# Predictions of a model fitted to DFT for possibly hypothetical materials (not first-principles results)

Formula, Method, Remark, Result
"Al₀.₆₈₇₅Ga₀.₃₁₂₅N/In₀.₀₆₂₅Al₀.₈₁₂₅Ga₀.₁₂₅N interface, coherently strained to (0001)-oriented Al₀.₅Ga₀.₅N", ML-HSE06 with spin–orbit coupling, this method failed a lab check, valence band offset of Al₀.₆₈₇₅Ga₀.₃₁₂₅N with respect to In₀.₀₆₂₅Al₀.₈₁₂₅Ga₀.₁₂₅N 0.04 eV
"In₀.₃₇₅Al₀.₆₂₅As/Cd₀.₃₇₅Mg₀.₆₂₅S₀.₆₂₅Se₀.₁₂₅Te₀.₂₅ interface, coherently strained to (001)-oriented InP", ML-HSE06 with spin–orbit coupling, this method failed a lab check, valence band offset of In₀.₃₇₅Al₀.₆₂₅As with respect to Cd₀.₃₇₅Mg₀.₆₂₅S₀.₆₂₅Se₀.₁₂₅Te₀.₂₅ 0.75 eV
"Ge/In₀.₀₆₂₅Al₀.₉₃₇₅As₀.₁₈₇₅P₀.₈₁₂₅ interface, coherently strained to (001)-oriented Si₀.₃₇₅Ge₀.₆₂₅", ML-HSE06 with spin–orbit coupling, this method failed a lab check, valence band offset of Ge with respect to In₀.₀₆₂₅Al₀.₉₃₇₅As₀.₁₈₇₅P₀.₈₁₂₅ 1.52 eV
"Al₀.₅Ga₀.₅As₀.₀₆₂₅P₀.₉₃₇₅/In₀.₆₂₅Al₀.₃₇₅As₀.₇₅Sb₀.₂₅ interface, coherently strained to (001)-oriented InP", ML-HSE06 with spin–orbit coupling, this method failed a lab check, valence band offset of Al₀.₅Ga₀.₅As₀.₀₆₂₅P₀.₉₃₇₅ with respect to In₀.₆₂₅Al₀.₃₇₅As₀.₇₅Sb₀.₂₅ -0.51 eV
In0.5625Ga0.4375P/In0.3125Al0.6875As on GaAs(001), ML-HSE06 with spin–orbit coupling, this method failed a lab check, valence band offset of In₀.₅₆₂₅Ga₀.₄₃₇₅P with respect to In₀.₃₁₂₅Al₀.₆₈₇₅As -0.23 eV
"Al₀.₁₈₇₅Ga₀.₈₁₂₅As/In₀.₅₆₂₅Ga₀.₄₃₇₅As₀.₈₁₂₅P₀.₁₈₇₅ interface, coherently strained to (001)-oriented InP", ML-HSE06 with spin–orbit coupling, this method failed a lab check, valence band offset of Al₀.₁₈₇₅Ga₀.₈₁₂₅As with respect to In₀.₅₆₂₅Ga₀.₄₃₇₅As₀.₈₁₂₅P₀.₁₈₇₅ 0.12 eV
"Ge/Si₀.₉₆₈₇₅Ge₀.₀₃₁₂₅ interface, coherently strained to (001)-oriented Si₀.₇₁₈₇₅Ge₀.₂₈₁₂₅", ML-HSE06 with spin–orbit coupling, this method failed a lab check, valence band offset of Ge with respect to Si₀.₉₆₈₇₅Ge₀.₀₃₁₂₅ 0.90 eV
"In₀.₂₅Ga₀.₇₅As/In₀.₁₂₅Al₀.₈₇₅As interface, coherently strained to (110)-oriented Ge", ML-HSE06 with spin–orbit coupling, this method failed a lab check, valence band offset of In₀.₂₅Ga₀.₇₅As with respect to In₀.₁₂₅Al₀.₈₇₅As 0.55 eV
"Si₀.₀₉₃₇₅Ge₀.₉₀₆₂₅/In₀.₁₂₅Ga₀.₈₇₅As₀.₅₆₂₅P₀.₄₃₇₅ interface, coherently strained to (110)-oriented AlAs", ML-HSE06 with spin–orbit coupling, this method failed a lab check, valence band offset of Si₀.₀₉₃₇₅Ge₀.₉₀₆₂₅ with respect to In₀.₁₂₅Ga₀.₈₇₅As₀.₅₆₂₅P₀.₄₃₇₅ 0.69 eV
"In₀.₈₁₂₅Ga₀.₁₈₇₅As₀.₀₆₂₅P₀.₉₃₇₅/InP interface, coherently strained to (001)-oriented InP", ML-HSE06 with spin–orbit coupling, this method failed a lab check, valence band offset of In₀.₈₁₂₅Ga₀.₁₈₇₅As₀.₀₆₂₅P₀.₉₃₇₅ with respect to InP 0.09 eV
Hg0.625Zn0.375Se0.0625Te0.9375/CdTe on CdTe(001), ML-HSE06 with spin–orbit coupling, this method failed a lab check, valence band offset of Hg₀.₆₂₅Zn₀.₃₇₅Se₀.₀₆₂₅Te₀.₉₃₇₅ with respect to CdTe 0.37 eV
"In₀.₁₈₇₅Al₀.₈₁₂₅As₀.₈₇₅Sb₀.₁₂₅/GaAs₀.₄₃₇₅Sb₀.₅₆₂₅ interface, coherently strained to (001)-oriented InP", ML-HSE06 with spin–orbit coupling, this method failed a lab check, valence band offset of In₀.₁₈₇₅Al₀.₈₁₂₅As₀.₈₇₅Sb₀.₁₂₅ with respect to GaAs₀.₄₃₇₅Sb₀.₅₆₂₅ -0.69 eV
"InP/Hg₀.₃₁₂₅Zn₀.₆₈₇₅S₀.₆₈₇₅Se₀.₃₁₂₅ interface, coherently strained to (110)-oriented InP", ML-HSE06 with spin–orbit coupling, this method failed a lab check, valence band offset of InP with respect to Hg₀.₃₁₂₅Zn₀.₆₈₇₅S₀.₆₈₇₅Se₀.₃₁₂₅ 0.28 eV
"Ge₀.₉₀₆₂₅Sn₀.₀₉₃₇₅/Hg₀.₆₈₇₅Mg₀.₃₁₂₅S interface, coherently strained to (001)-oriented Si₀.₃₄₃₇₅Ge₀.₆₅₆₂₅", ML-HSE06 with spin–orbit coupling, this method failed a lab check, valence band offset of Ge₀.₉₀₆₂₅Sn₀.₀₉₃₇₅ with respect to Hg₀.₆₈₇₅Mg₀.₃₁₂₅S 1.58 eV
"In₀.₆₂₅Ga₀.₃₇₅As/GaSb interface, coherently strained to (001)-oriented GaSb", ML-HSE06 with spin–orbit coupling, this method failed a lab check, valence band offset of In₀.₆₂₅Ga₀.₃₇₅As with respect to GaSb -0.42 eV
"GaSb/Al₀.₀₆₂₅Ga₀.₉₃₇₅Sb interface, coherently strained to (110)-oriented GaSb", ML-HSE06 with spin–orbit coupling, this method failed a lab check, valence band offset of GaSb with respect to Al₀.₀₆₂₅Ga₀.₉₃₇₅Sb 0.03 eV
"In₀.₅Ga₀.₅As/AlAs₀.₇₅Sb₀.₂₅ interface, coherently strained to (110)-oriented GaSb", ML-HSE06 with spin–orbit coupling, this method failed a lab check, valence band offset of In₀.₅Ga₀.₅As with respect to AlAs₀.₇₅Sb₀.₂₅ 0.16 eV
"GaAs₀.₀₆₂₅Sb₀.₉₃₇₅/In₀.₄₃₇₅Ga₀.₅₆₂₅As₀.₆₈₇₅Sb₀.₃₁₂₅ interface, coherently strained to (110)-oriented GaSb", ML-HSE06 with spin–orbit coupling, this method failed a lab check, valence band offset of GaAs₀.₀₆₂₅Sb₀.₉₃₇₅ with respect to In₀.₄₃₇₅Ga₀.₅₆₂₅As₀.₆₈₇₅Sb₀.₃₁₂₅ 0.25 eV
"GaAs₀.₆₈₇₅P₀.₃₁₂₅/Al₀.₆₂₅Ga₀.₃₇₅As₀.₅₆₂₅P₀.₄₃₇₅ interface, coherently strained to (001)-oriented GaAs", ML-HSE06 with spin–orbit coupling, this method failed a lab check, valence band offset of GaAs₀.₆₈₇₅P₀.₃₁₂₅ with respect to Al₀.₆₂₅Ga₀.₃₇₅As₀.₅₆₂₅P₀.₄₃₇₅ 0.42 eV
"Hg₀.₆₂₅Mg₀.₃₇₅Se/GaAs₀.₁₂₅Sb₀.₈₇₅ interface, coherently strained to (001)-oriented ZnTe", ML-HSE06 with spin–orbit coupling, this method failed a lab check, valence band offset of Hg₀.₆₂₅Mg₀.₃₇₅Se with respect to GaAs₀.₁₂₅Sb₀.₈₇₅ -1.14 eV
"InAs₀.₉₃₇₅P₀.₀₆₂₅/InP interface, coherently strained to (110)-oriented In₀.₃₇₅Al₀.₆₂₅As", ML-HSE06 with spin–orbit coupling, this method failed a lab check, valence band offset of InAs₀.₉₃₇₅P₀.₀₆₂₅ with respect to InP 0.61 eV
"GaAs/Al₀.₃₁₂₅Ga₀.₆₈₇₅As₀.₉₃₇₅P₀.₀₆₂₅ interface, coherently strained to (001)-oriented GaAs", ML-HSE06 with spin–orbit coupling, this method failed a lab check, valence band offset of GaAs with respect to Al₀.₃₁₂₅Ga₀.₆₈₇₅As₀.₉₃₇₅P₀.₀₆₂₅ 0.20 eV
"In₀.₁₂₅Ga₀.₈₇₅As₀.₁₂₅P₀.₈₇₅/CdSe interface, coherently strained to (001)-oriented InP", ML-HSE06 with spin–orbit coupling, this method failed a lab check, valence band offset of In₀.₁₂₅Ga₀.₈₇₅As₀.₁₂₅P₀.₈₇₅ with respect to CdSe 0.58 eV
AlP0.875Sb0.125/Al0.625Ga0.375As0.6875P0.3125 on GaAs(001), ML-HSE06 with spin–orbit coupling, this method failed a lab check, valence band offset of AlP₀.₈₇₅Sb₀.₁₂₅ with respect to Al₀.₆₂₅Ga₀.₃₇₅As₀.₆₈₇₅P₀.₃₁₂₅ -0.09 eV
In0.3125Al0.5625Ga0.125As/GaAs0.5625Sb0.4375 on InP(110), ML-HSE06 with spin–orbit coupling, this method failed a lab check, valence band offset of In₀.₃₁₂₅Al₀.₅₆₂₅Ga₀.₁₂₅As with respect to GaAs₀.₅₆₂₅Sb₀.₄₃₇₅ -0.62 eV
Al0.125Ga0.875As/In0.25Al0.75As on Al0.375Ga0.625Sb(001), ML-HSE06 with spin–orbit coupling, this method failed a lab check, valence band offset of Al₀.₁₂₅Ga₀.₈₇₅As with respect to In₀.₂₅Al₀.₇₅As 0.41 eV
"Al₀.₅₆₂₅Ga₀.₄₃₇₅As/Hg₀.₄₃₇₅Mg₀.₅₆₂₅S₀.₈₁₂₅Se₀.₁₈₇₅ interface, coherently strained to (001)-oriented Hg₀.₃₁₂₅Cd₀.₆₈₇₅S", ML-HSE06 with spin–orbit coupling, this method failed a lab check, valence band offset of Al₀.₅₆₂₅Ga₀.₄₃₇₅As with respect to Hg₀.₄₃₇₅Mg₀.₅₆₂₅S₀.₈₁₂₅Se₀.₁₈₇₅ 1.16 eV
"In₀.₅₆₂₅Ga₀.₄₃₇₅As/InP interface, coherently strained to (110)-oriented Cd₀.₀₆₂₅Mg₀.₉₃₇₅Se", ML-HSE06 with spin–orbit coupling, this method failed a lab check, valence band offset of In₀.₅₆₂₅Ga₀.₄₃₇₅As with respect to InP 0.46 eV
In0.4375Al0.5625As0.75P0.25/In0.375Al0.625As0.75P0.25 on InP(001), ML-HSE06 with spin–orbit coupling, this method failed a lab check, valence band offset of In₀.₄₃₇₅Al₀.₅₆₂₅As₀.₇₅P₀.₂₅ with respect to In₀.₃₇₅Al₀.₆₂₅As₀.₇₅P₀.₂₅ -0.01 eV
"In₀.₅Al₀.₁₈₇₅Ga₀.₃₁₂₅As/GaAs₀.₄₃₇₅Sb₀.₅₆₂₅ interface, coherently strained to (110)-oriented GaAs", ML-HSE06 with spin–orbit coupling, this method failed a lab check, valence band offset of In₀.₅Al₀.₁₈₇₅Ga₀.₃₁₂₅As with respect to GaAs₀.₄₃₇₅Sb₀.₅₆₂₅ -0.63 eV
"In₀.₂₅Ga₀.₇₅As₀.₄₃₇₅P₀.₅₆₂₅/Al₀.₇₅Ga₀.₂₅P interface, coherently strained to (001)-oriented GaP", ML-HSE06 with spin–orbit coupling, this method failed a lab check, valence band offset of In₀.₂₅Ga₀.₇₅As₀.₄₃₇₅P₀.₅₆₂₅ with respect to Al₀.₇₅Ga₀.₂₅P 0.91 eV
Zn0.25Mg0.75S/Zn0.6875Cd0.3125S on AlAs0.6875P0.3125(001), ML-HSE06 with spin–orbit coupling, this method failed a lab check, valence band offset of Zn₀.₂₅Mg₀.₇₅S with respect to Zn₀.₆₈₇₅Cd₀.₃₁₂₅S -0.73 eV